Learned estimates of DFT results for materials that may not exist:

Within ML-HSE, BaDyCuS₃(021) surface in Cmcm (from the bulk band edges) (remark: 4f levels left out) is found to have a VBM depth below vacuum of 5.80 eV.

Within ML-HSE, BaPdMoO₆(21̄1̄2) surface in P312 (from the bulk band edges) is found to have a VBM depth below vacuum of 7.34 eV.

Rb₄CaF₆(112̄0) surface in R3̄c (from the bulk band edges) was studied in ML-r²SCAN+rVV10, where its VBM depth below vacuum equals 6.55 eV.

Within ML-r²SCAN+U, InSnVF₆(102̄) surface in P1 (from the bulk band edges) is found to have a VBM depth below vacuum of 5.56 eV.

Within ML-r²SCAN, AgNb(SO₄)₂(102̄) surface in P1̄ (from the bulk band edges) is found to have a VBM depth below vacuum of 6.51 eV.

BaRh₂O₄(111) surface in Fd3̄m (from the bulk band edges) was studied in ML-r²SCAN, where its VBM depth below vacuum equals 2.18 eV.

Within ML-HSE, the (001) surface of Ba2As7I in P21/m (from the bulk band edges) is found to have a VBM depth below vacuum of 4.70 eV.

Within ML-r²SCAN, CsKLiH₃(100) surface in P2₁/m (from the bulk band edges) is found to have a VBM depth below vacuum of 3.28 eV.

Within ML-HSE, Hf₃TaTiNb₃O₁₆(312̄) surface in C2/m (from the bulk band edges) is found to have a VBM depth below vacuum of 4.53 eV.

The (210) surface of MgN2 in Pna21 (from the bulk band edges) was studied in ML-r²SCAN, where its VBM depth below vacuum equals 4.82 eV.

C₈H₁₁NO₂S(100) surface in P1̄ (from the bulk band edges) was studied in ML-r²SCAN+rVV10, where its VBM depth below vacuum equals 5.51 eV.

The (100) surface of K2CuVSe2S2 in Fdd2 (from the bulk band edges) was studied in ML-HSE, where its VBM depth below vacuum equals 5.14 eV.

The (10-1) surface of CaCuMgF6 in C2/c (from the bulk band edges) was studied in ML-HSE, where its VBM depth below vacuum equals 8.71 eV.

Within ML-r²SCAN+rVV10, the (10-11) surface of RbPb4(AsO4)3 in P63 (from the bulk band edges) is found to have a VBM depth below vacuum of 6.01 eV.

Cd₄SnGe₃As₈(010) surface in P1̄ (from the bulk band edges) was studied in ML-HSE, where its VBM depth below vacuum equals 5.09 eV.

Within ML-r²SCAN, KSnGaO₄(001) surface in Imma (from the bulk band edges) is found to have a VBM depth below vacuum of 4.74 eV.

Within ML-HSE, Sr₂CuO₃(001) surface in Immm (from the bulk band edges) is found to have a VBM depth below vacuum of 3.58 eV.

The (-112) surface of TlTeI3 in P1 (from the bulk band edges) was studied in ML-HSE, where its VBM depth below vacuum equals 6.19 eV.

NaReSiO₆(0001) surface in R3̄ (from the bulk band edges) was studied in ML-HSE, where its VBM depth below vacuum equals 7.08 eV.

The (110) surface of Mg2NiN2 in I4/mmm (from the bulk band edges) was studied in ML-HSE, where its VBM depth below vacuum equals 5.17 eV.

Within ML-HSE, the (100) surface of SbOP in P21/c (from the bulk band edges) is found to have a VBM depth below vacuum of 5.12 eV.

Within ML-r²SCAN+U, Sn₃O₅(100) surface in C2/m (from the bulk band edges) is found to have a VBM depth below vacuum of 5.46 eV.

Ba₂HfO₄(100) surface in P4₂/ncm (from the bulk band edges) was studied in ML-r²SCAN, where its VBM depth below vacuum equals 4.61 eV.

K₂YPuO₆(101̄) surface in P2₁ (from the bulk band edges) was studied in ML-HSE, where its VBM depth below vacuum equals 5.94 eV.